Estimates for ideal, clean interfaces

compound & functional & remark & result \\
\hline
I4/mmm MoSi2(001) on Pnma LaRhO3(001) & ML-predicted r2SCAN+rVV10 & this method failed a lab check: work of separation & work per unit area to separate the interface into two free surfaces 3.6 J/m^2 \\
bcc Li(111) grown on hexagonal YCu$_{5}$(11$\bar{2}$1) & ML-predicted r2SCAN+rVV10 & - & work per unit area to separate the interface into two free surfaces 1.92 J/m^2 \\
I4/mmm Pa(101) on I4/mmm Pt2Si(100) & ML-predicted r2SCAN+rVV10 & - & work per unit area to separate the interface into two free surfaces 4.46 J/m^2 \\
trigonal TiTe$_{2}$(0001) grown on antifluorite Ir$_{2}$P(110) & ML-predicted r2SCAN+rVV10 & - & work per unit area to separate the interface into two free surfaces 1.13 J/m^2 \\
tetragonal WSi$_{2}$(001) grown on zircon-type CaCrO$_{4}$(110) & ML-predicted r2SCAN+rVV10 & this method failed a lab check: work of separation & work per unit area to separate the interface into two free surfaces 1.76 J/m^2 \\
P-43m Cu3TaTe4(100) on Pm-3m KZnF3(110) & ML-predicted r2SCAN+rVV10 & - & work per unit area to separate the interface into two free surfaces 0.43 J/m^2 \\
tetragonal TiAl$_{3}$(112) grown on rhombohedral CdCN$_{2}$(01$\bar{1}$2) & ML-predicted r2SCAN+rVV10 & this method failed a lab check: work of separation & work per unit area to separate the interface into two free surfaces 1.44 J/m^2 \\
C15 ZrW$_{2}$(100) grown on cubic BP(110) & ML-predicted r2SCAN+rVV10 & this method failed a lab check: work of separation & work per unit area to separate the interface into two free surfaces 3.33 J/m^2 \\
hexagonal Pd$_{2}$Ge(10$\bar{1}$0) grown on tetragonal Zr$_{2}$Si(101) & ML-predicted r2SCAN+rVV10 & - & work per unit area to separate the interface into two free surfaces 3.5 J/m^2 \\
delafossite CuCrO$_{2}$(1$\bar{1}$02) grown on tetragonal AgGaSe$_{2}$(101) & ML-predicted r2SCAN+rVV10 & - & work per unit area to separate the interface into two free surfaces 1.03 J/m^2 \\
Pm-3m NiAl(110) on Pm-3m Ca3PN(110) & ML-predicted r2SCAN+rVV10 & this method failed a lab check: work of separation & work per unit area to separate the interface into two free surfaces 1.02 J/m^2 \\
P63/mmc Ti2AlC(0001) on C2/m Sc2Si2O7(110) & ML-predicted r2SCAN+rVV10 & this method failed a lab check: work of separation & work per unit area to separate the interface into two free surfaces 2.04 J/m^2 \\
R-3m BaSiF6(10-10) on I41/a HfGeO4(001) & ML-predicted r2SCAN+rVV10 & - & work per unit area to separate the interface into two free surfaces 0.56 J/m^2 \\
rhombohedral GeSb$_{2}$Te$_{4}$(0001) grown on orthorhombic Ag$_{2}$O$_{3}$(010) & ML-predicted r2SCAN+rVV10 & - & work per unit area to separate the interface into two free surfaces 1.85 J/m^2 \\
tetragonal Bi$_{2}$O$_{2}$Te(103) grown on orthorhombic CaBr$_{2}$(010) & ML-predicted r2SCAN+rVV10 & - & work per unit area to separate the interface into two free surfaces 0.35 J/m^2 \\
Fm-3m Ir(111) on P21/m MoTe2(001) & ML-predicted r2SCAN+rVV10 & - & work per unit area to separate the interface into two free surfaces 1.6 J/m^2 \\
hexagonal La$_{10}$Si$_{8}$O$_{3}$(10$\bar{1}$0) grown on rutile RuO$_{2}$(101) & ML-predicted r2SCAN+rVV10 & - & work per unit area to separate the interface into two free surfaces 3.15 J/m^2 \\
trigonal GaPO$_{4}$(10$\bar{1}$2) grown on orthorhombic FeP$_{2}$(010) & ML-predicted r2SCAN+rVV10 & - & work per unit area to separate the interface into two free surfaces 1.32 J/m^2 \\
Pmmn TaNi3(010) on Pm-3m TiIr3(100) & ML-predicted r2SCAN+rVV10 & - & work per unit area to separate the interface into two free surfaces 5.24 J/m^2 \\
X2 oxyorthosilicate-structured Y$_{2}$SiO$_{5}$($\bar{1}$11)/Mo(110) interface & ML-predicted r2SCAN+rVV10 & this method failed a lab check: a work of adhesion's change between two substrates & reversible work per unit area to separate the interface into two free surfaces 1.37 J/m^2 \\
tetragonal TiGa$_{3}$(101) grown on orthorhombic GeS(001) & ML-predicted r2SCAN+rVV10 & this method failed a lab check: work of separation & work per unit area to separate the interface into two free surfaces 0.8 J/m^2 \\
In(101) on ReB2(10−10) (rhenium diboride structure) & ML-predicted r2SCAN+rVV10 & this method has passed no lab check, and failed one on pairs that react & reversible work per unit area to separate the interface into two free surfaces 2.52 J/m^2 \\
P6/mmm LaCu2(10-10) on Fm-3m Pt(111) & ML-predicted r2SCAN+rVV10 & - & work per unit area to separate the interface into two free surfaces 4.09 J/m^2 \\
tetragonal TaTe$_{4}$(110) grown on cubic LaTe(100) & ML-predicted r2SCAN+rVV10 & - & work per unit area to separate the interface into two free surfaces 1.06 J/m^2 \\